Calculated results with some random noise added

Formula	Space group	Case	Method	Remark	Result
α-quartz SiO2	P3221	C on Si's site next to Hf on Si's site	approximate hybrid DFT (HSE06)	C_Si–Hf_Si can rearrange into a lower defect	binding energy (positive if they attract) (C_Si(+1) + Hf_Si(0) → C_Si–Hf_Si(+1)) 1.1 eV
orthorhombic hafnium dioxide	#29	H–H defect pair (H$_{\mathrm{i}}$–H$_{\mathrm{i}}$)	approximate hybrid DFT (HSE06)	-	binding energy (positive if they attract) (H_i(+1) + H_i(+1) → H_i–H_i(+2)) 0.27 eV
wurtzite ZnO	P63mc	N on O's site next to a vacancy of O	approximate hybrid DFT (HSE06)	-	binding energy (positive if they attract) (N_O(-1) + v_O(0) → N_O–v_O(-1)) 0.01 eV
tetragonal SrTiO3	I4/mcm	vacancy of Sr next to a vacancy of Sr	approximate hybrid DFT (HSE06)	sensitive to the host's soft mode; the perfect host can distort, which the reference lacks; the host may rearrange around v_Sr–v_Sr(-1); the host may rearrange around v_Sr(0)	binding energy (positive if they attract) (v_Sr(-1) + v_Sr(0) → v_Sr–v_Sr(-1)) 0.93 eV
wurtzite GaN	P63mc	Al on Ga's site next to F on N's site	approximate hybrid DFT (HSE06)	-	binding energy (positive if they attract) (Al_Ga(0) + F_N(+2) → Al_Ga–F_N(+2)) 0.13 eV
4H-carborundum	#186	O–C defect pair (O$_{\mathrm{C}}$–C$_{\mathrm{Si}}$)	approximate hybrid DFT (HSE06)	-	binding energy (positive if they attract) (C_Si(0) + O_C(0) → C_Si–O_C(0)) 1.76 eV
wurtzite aluminium nitride	#186	Y–Ga defect pair (Y$_{\mathrm{Al}}$–Ga$_{\mathrm{Al}}$)	approximate hybrid DFT (HSE06)	-	binding energy (positive if they attract) (between neutral defects) -0.15 eV
rhombohedral lanthanum aluminum oxide	-	Sr–Mg defect pair (Sr$_{\mathrm{La}}$–Mg$_{\mathrm{Al}}$)	approximate hybrid DFT (HSE06)	-	binding energy (positive if they attract) (between neutral defects) 0.09 eV
α-Al2O3	R-3c	Y on Al's site next to a vacancy of O	approximate hybrid DFT (HSE06)	-	binding energy (positive if they attract) (Y_Al(0) + v_O(0) → Y_Al–v_O(0)) 0.8 eV
cubic carbon	#227	Mg–Al defect pair (Mg$_{\mathrm{C}}$–Al$_{\mathrm{C}}$)	approximate hybrid DFT (HSE06)	-	binding energy (positive if they attract) (Al_C(0) + Mg_C(+1) → Al_C–Mg_C(+1)) 4.15 eV
β-gallia	-	vacancy–Mg defect pair (Vac$_{\mathrm{O}}$–Mg$_{\mathrm{Ga}}$)	approximate hybrid DFT (HSE06)	-	binding energy (positive if they attract) (Mg_Ga(-1) + v_O(+2) → Mg_Ga–v_O(+1)) 0.39 eV
hafnon (hafnium orthosilicate)	-	vacancy–Si defect pair (Vac$_{\mathrm{Hf}}$–Si$_{\mathrm{Hf}}$)	approximate hybrid DFT (HSE06)	-	binding energy (positive if they attract) (Si_Hf(0) + v_Hf(0) → Si_Hf–v_Hf(0)) 1.79 eV
molybdenite (molybdenum(IV) sulfide)	#194	H–Nb defect pair (H$_{\mathrm{i}}$–Nb$_{\mathrm{Mo}}$)	approximate hybrid DFT (HSE06)	-	binding energy (positive if they attract) (between neutral defects) 0.87 eV
monoclinic indium gallium zinc oxide	#10	vacancy–Li defect pair (Vac$_{\mathrm{Ga}}$–Li$_{\mathrm{Zn}}$), chemically ordered alloy	approximate hybrid DFT (HSE06)	the host may rearrange around Li_Zn–v_Ga(+2); Li_Zn–v_Ga can rearrange into a lower defect; the host may rearrange around v_Ga(0); v_Ga can rearrange into a lower defect	binding energy (positive if they attract) (Li_Zn(+1) + v_Ga(0) + h⁺ → Li_Zn–v_Ga(+2)) 2.28 eV
α-quartz germanium oxide	-	Hf–Al defect pair (Hf$_{\mathrm{Ge}}$–Al$_{\mathrm{Ge}}$)	approximate hybrid DFT (HSE06)	the host may rearrange around Al_Ge–Hf_Ge(+1)	binding energy (positive if they attract) (Al_Ge(+1) + Hf_Ge(0) → Al_Ge–Hf_Ge(+1)) -0.31 eV
zinc-blende ZnS	#216	H–vacancy defect pair (H$_{\mathrm{i}}$–Vac$_{\mathrm{Zn}}$)	approximate hybrid DFT (HSE06)	-	binding energy (positive if they attract) (Fermi level at mid-gap) 2.15 eV
sinoite (disilicon dinitride oxide)	-	O–F defect pair (O$_{\mathrm{N}}$–F$_{\mathrm{O}}$)	approximate hybrid DFT (HSE06)	the host may rearrange around F_O(0)	binding energy (positive if they attract) (between neutral defects) 3.61 eV
bixbyite In2O3	Ia-3	Si on In's site next to W on In's site	approximate hybrid DFT (HSE06)	-	binding energy (positive if they attract) (Si_In(+1) + W_In(+3) → Si_In–W_In(+4)) 0.33 eV
elemental silicon-I	-	Sb–As defect pair (Sb$_{\mathrm{Si}}$–As$_{\mathrm{Si}}$)	approximate hybrid DFT (HSE06)	-	binding energy (positive if they attract) (Fermi level at the valence band's top) -0.59 eV
monoclinic zirconium oxide	-	H–Cl defect pair (H$_{\mathrm{i}}$–Cl$_{\mathrm{O}}$)	approximate hybrid DFT (HSE06)	-	binding energy (positive if they attract) (Cl_O(0) + H_i(-1) → Cl_O–H_i(-1)) 0.01 eV
cubic Y2O3	Ia-3	Si on Y's site next to Zr on Y's site	approximate hybrid DFT (HSE06)	-	binding energy (positive if they attract) (between neutral defects) 1.42 eV
CuAu-I ordered InGaAs$_2$	-	vacancy–Sn defect pair (Vac$_{\mathrm{In}}$–Sn$_{\mathrm{In}}$), chemically ordered alloy	approximate hybrid DFT (HSE06)	Sn_In–v_In can rearrange into a lower defect; v_In can rearrange into a lower defect	binding energy (positive if they attract) (Fermi level at mid-gap) 0.57 eV
ZB indium(III) phosphide	-	S–P defect pair (S$_{\mathrm{P}}$–P$_{\mathrm{In}}$)	approximate hybrid DFT (HSE06)	-	binding energy (positive if they attract) (P_In(0) + S_P(+1) → P_In–S_P(+1)) 1.01 eV
zinc-blende boron nitride	-	H–vacancy defect pair (H$_{\mathrm{i}}$–Vac$_{\mathrm{B}}$)	approximate hybrid DFT (HSE06)	v_B(-3) may not be converged	binding energy (positive if they attract) (v_B(-3) + H_i(+1) → v_B–H_i(-2)) 7.37 eV
monoclinic hafnium zirconate	#7	vacancy–Y defect pair (Vac$_{\mathrm{O}}$–Y$_{\mathrm{Hf}}$), chemically ordered alloy	approximate hybrid DFT (HSE06)	-	binding energy (positive if they attract) (Y_Hf(-1) + v_O(-2) → Y_Hf–v_O(-3)) 0.23 eV
2H-WSe2	P63/mmc	Mo on W's site next to a vacancy of W	approximate hybrid DFT (HSE06)	-	binding energy (positive if they attract) (Mo_W(0) + v_W(-3) → Mo_W–v_W(-3)) 0.34 eV
cubic zinc telluride	#216	tellurium divacancy (Vac$_{\mathrm{Te}}$–Vac$_{\mathrm{Te}}$)	approximate hybrid DFT (HSE06)	v_Te–v_Te can rearrange into a lower defect; v_Te can rearrange into a lower defect	binding energy (positive if they attract) (between neutral defects) 0.56 eV
zinc-blende GaAs	F-43m	Se on As's site next to Sn on Ga's site	approximate hybrid DFT (HSE06)	-	binding energy (positive if they attract) (Se_As(+1) + Sn_Ga(+1) → Se_As–Sn_Ga(+2)) -0.66 eV
cubic boron monoarsenide	#216	H–H defect pair (H$_{\mathrm{i}}$–H$_{\mathrm{i}}$)	approximate hybrid DFT (HSE06)	-	binding energy (positive if they attract) (H_i(0) + H_i(0) → H_i–H_i(0)) 1.67 eV
diamond-cubic Ge	Fd-3m	Sb on Ge's site next to a vacancy of Ge	approximate hybrid DFT (HSE06)	-	binding energy (positive if they attract) (Sb_Ge(+1) + v_Ge(-1) → Sb_Ge–v_Ge(0)) 1.52 eV
hexagonal lanthanum(III) oxide	-	Zr–Hf defect pair (Zr$_{\mathrm{La}}$–Hf$_{\mathrm{La}}$)	approximate hybrid DFT (HSE06)	-	binding energy (positive if they attract) (Hf_La(+1) + Zr_La(-1) → Hf_La–Zr_La(0)) 1 eV
zircon (ZrSiO$_4$)	-	La–F defect pair (La$_{\mathrm{Zr}}$–F$_{\mathrm{O}}$)	approximate hybrid DFT (HSE06)	-	binding energy (positive if they attract) (F_O(+1) + La_Zr(-1) → F_O–La_Zr(0)) 0.91 eV